Machine-learning estimates, not calculations

## β-Ga2O3 [C2/m], diffusion of interstitial Ni, net charge 0
estimated HSE06 results
migration barrier: 0.31 eV

## BN [F-43m], complex of an interstitial Be atom and a Cu substitutional on B
estimated HSE06 results
complex binding energy (positive means attraction) for Fermi energy at mid-gap: 4.16 eV

## zircon-type HfSiO4 [I4_1/amd], diffusion of interstitial Pt, singly positive
ML-estimated r²SCAN results
migration barrier: 0.71 eV

## hexagonal La2O3, Zn-Mo pair (Zn_La–Mo_La)
ML-predicted HSE06 results
complex binding energy (positive means attraction) for Mo_La⁰ + Zn_La⁻¹ -> (Mo_La-Zn_La)⁻¹: 0.32 eV

## ZnTe, diffusion of interstitial La, triply positive
ML-predicted HSE06 results
migration barrier: 1.29 eV

## monoclinic ZrO2 [P21/c], Li on Zr's site next to Sr on Zr's site
surrogate HSE06 results
complex binding energy (positive means attraction) for Fermi energy at mid-gap: -0.73 eV

## ordered Hf0.5Zr0.5O2 [Pc], Na-F pair (Na_Hf–F_O), an ordered alloy
estimated HSE06 results
remark: shallow levels aren't counted
(+2/+1) charge transition level below the CBM: 5.08 eV

## 3C-SiC [F-43m], migration of the Mo_C–V_C pair, net charge 0
ML-r²SCAN results
migration barrier: 4.78 eV